A fitted model's guesses for known or invented materials (not first-principles results).

Q: What does ML-RPBE give for the (010) surface of Lu2PtGe6 [Cmce]?
A: The S adsorption energy (RPBE) is -1.4 eV.

Task: estimate the ML model of the study of adsorption in HSE06 (starting from r2SCAN's structures) result for the (0001) ZnAg$_3$ surface [P6$_3$/mmc, #194].
Answer: S adsorption energy (HSE06) -0.5 eV

Q: What does ML-r2SCAN give for the (210) Ni$_9$LaSi$_2$ surface [I4$_1$/amd, #141]?
A: The r2SCAN E$_{ad}$(COOH) is -2.1 eV.

Task: estimate the ML-RPBE result for the (01$\bar{1}$17) Ca$_3$ScAg$_4$Te$_8$ surface [R$\bar{3}$m, #166].
Answer: O adsorption energy (RPBE) 0.8 eV

Q: What does ML-BEEF-vdW, on RPBE's structures give for the (101) Fe$_4$Sr$_2$Ge$_5$ surface [Pnma, #62]?
A: The CO adsorption energy (BEEF-vdW) is -1.6 eV.

Q: What does ML-r2SCAN give for the (130) FeMn$_5$ surface [Cmmm, #65]?
A: The H adsorption energy (r2SCAN) is -0.7 eV.

Q: What does ML-RPBE give for the (331) BeFeCo$_2$ surface [Fm$\bar{3}$m, #225]?
A: The RPBE E$_{ad}$(HCOO) is -1.6 eV.

Q: What does ML-r2SCAN give for the (113) MgSnNi$_2$ surface [Pmma, #51]?
A: The Cl adsorption energy (r2SCAN) is -1.8 eV.

Q: What does ML-RPBE give for the (10$\bar{1}$3) Lu$_3$P$_2$Se surface [P$\bar{3}$m1, #164]?
A: The O adsorption energy (RPBE) is -1.2 eV.

Task: estimate the ML model of the study of adsorption in HSE06 (starting from r2SCAN's structures) result for the (110) Cu$_4$MgSc surface [F$\bar{4}$3m, #216].
Answer: H adsorption energy (HSE06) -0.7 eV

Q: What does an ML model of the study of adsorption in HSE06 (starting from r2SCAN's structures) give for the (10-10) surface of Pu2AsSe [P63/mmc]?
A: The H adsorption energy (HSE06) is -0.4 eV.

Task: estimate the ML-RPBE result for the (103) Ni$_2$CoTa surface [I4/mmm, #139].
Answer: N adsorption energy (RPBE) -1.0 eV

Q: What does ML-r2SCAN give for the (100) surface of PtFe [P213]?
A: The S adsorption energy (r2SCAN) is -1.7 eV.

Task: estimate the ML-RPBE result for the (0001) Bi$_2$Se$_2$S surface [R$\bar{3}$m, #166].
Answer: H adsorption energy (RPBE) 1.3 eV

Task: estimate the ML model of the study of adsorption in HSE06+D4 (starting from r2SCAN's structures) result for the (100) Al$_7$Co$_2$Mg$_3$ surface [C2/c, #15].
Answer: HSE06+D4 adsorption energy of nitrogen -1.3 eV

Task: estimate the ML-r2SCAN result for the (100) CuMnGa$_4$ surface [P4/mcc, #124].
Answer: F adsorption energy (r2SCAN) -0.9 eV